Estimated by a model fitted to DFT

Rh(110) on Ga(111); ML-estimated r2SCAN+rVV10; ideal work of separation (W_sep) 4.48 J m⁻²
ScPdSb(110) on RbLaSe2(10-14); ML-estimated r2SCAN+rVV10; ideal work of separation (W_sep) 0.8 J m⁻²
Hf(0001) on Ta2GaC(0001); ML-estimated r2SCAN+rVV10; ideal work of separation (W_sep) 5.3 J m⁻²
BaTiF6(11-20) on Rb2HgO2(101); ML-estimated r2SCAN+rVV10; ideal work of separation (W_sep) 0.18 J m⁻²
LaH2(111) on tetragonal PbTiO3(100); ML-estimated r2SCAN+rVV10 (remark: this method failed a lab check: work of separation); ideal work of separation (W_sep) 1.61 J m⁻²
CsH(110) on CuInSe2(101); ML-estimated r2SCAN+rVV10; ideal work of separation (W_sep) 0.74 J m⁻²
Ca(111) on LaRh(010); ML-estimated r2SCAN+rVV10; ideal work of separation (W_sep) 1.11 J m⁻²
Pt(110) on Sc2C(01-11); ML-estimated r2SCAN+rVV10; ideal work of separation (W_sep) 4.36 J m⁻²
Pb(111) on BaO(001) (rock salt structure); ML-estimated r2SCAN+rVV10 (remark: this method failed a lab check: a work of adhesion's change between two substrates); separation work 0.55 J m⁻²
YMg(110) on MgS(100); ML-estimated r2SCAN+rVV10 (remark: this method failed a lab check: work of separation); ideal work of separation (W_sep) 1.02 J m⁻²
Nb3Te(111) on AuZn(111); ML-estimated r2SCAN+rVV10; ideal work of separation (W_sep) 3.61 J m⁻²
SrAg5(0001) on CaCO3(0001); ML-estimated r2SCAN+rVV10 (remark: this method failed a lab check: work of separation); ideal work of separation (W_sep) 0.69 J m⁻²
MoSi2(101) on hexagonal BN(0001); ML-estimated r2SCAN+rVV10 (remark: this method failed a lab check: work of separation); ideal work of separation (W_sep) 0.42 J m⁻²
IrGe(001) on monoclinic BiVO4(010); ML-estimated r2SCAN+rVV10 (remark: this method failed a lab check: work of separation); ideal work of separation (W_sep) 1.17 J m⁻²
AuSn(10-11) on ScSb(100); ML-estimated r2SCAN+rVV10; ideal work of separation (W_sep) 1.15 J m⁻²
NbRu(101) on TaNi3(100); ML-estimated r2SCAN+rVV10; ideal work of separation (W_sep) 4.93 J m⁻²
Cmcm Pd3S(001) on Pm-3m RuAl(110); ML-estimated r2SCAN+rVV10; ideal work of separation (W_sep) 3.38 J m⁻²
bcc W(110) on K2O(111); ML-estimated r2SCAN+rVV10 (remark: this method failed a lab check: work of separation); ideal work of separation (W_sep) 0.5 J m⁻²
Nb3Se4(10-10) on AlGaAs2(112) [zincblende (110)]; ML-estimated r2SCAN+rVV10 (remark: this method failed a lab check: work of separation); ideal work of separation (W_sep) 0.95 J m⁻²
monoclinic Ga2O3(100) on AcOCl(001); ML-estimated r2SCAN+rVV10; ideal work of separation (W_sep) 0.55 J m⁻²
TaO2(100) on Nb5Ge3(110); ML-estimated r2SCAN+rVV10; ideal work of separation (W_sep) 2.26 J m⁻²
TiRu(111) on Sb2Te(0001); ML-estimated r2SCAN+rVV10; ideal work of separation (W_sep) 3.26 J m⁻²
Cmcm TaB(111) on I4/mmm Y2BiO2(101); ML-estimated r2SCAN+rVV10; ideal work of separation (W_sep) 1.98 J m⁻²
NbB(111) on ErMg(111); ML-estimated r2SCAN+rVV10; ideal work of separation (W_sep) 3.24 J m⁻²
P21/m ZrTe3(001) on Pm-3m BaSnO3(100); ML-estimated r2SCAN+rVV10 (remark: this method failed a lab check: work of separation); ideal work of separation (W_sep) 0.47 J m⁻²
HfMo2(100) on tetragonal GeO2(101); ML-estimated r2SCAN+rVV10 (remark: this method failed a lab check: work of separation); ideal work of separation (W_sep) 3.92 J m⁻²
fcc Co(100) on monoclinic HfZrO4(001) [ferroelectric hafnia (100)]; ML-estimated r2SCAN+rVV10 (remark: this method failed a lab check: work of separation); ideal work of separation (W_sep) 1.89 J m⁻²
Sn(100)/Pd2Si(0001); ML-estimated r2SCAN+rVV10 (remark: this method has passed no lab check, and failed one on pairs that react); separation work 2.01 J m⁻²
P6/mmm YCu5(11-21) on R-3 La4Ti3O12(0001); ML-estimated r2SCAN+rVV10 (remark: this method failed a lab check: work of separation); ideal work of separation (W_sep) 1.45 J m⁻²
C2/m TaSb2(10-1) on P-3m1 Ta2C(01-11); ML-estimated r2SCAN+rVV10; ideal work of separation (W_sep) 1.87 J m⁻²
P63/mmc MoS2(0001) on P63/mmc YSF(0001); ML-estimated r2SCAN+rVV10; ideal work of separation (W_sep) 0.21 J m⁻²
LaCuO3(10-14) on RuO2(100); ML-estimated r2SCAN+rVV10; ideal work of separation (W_sep) 2.4 J m⁻²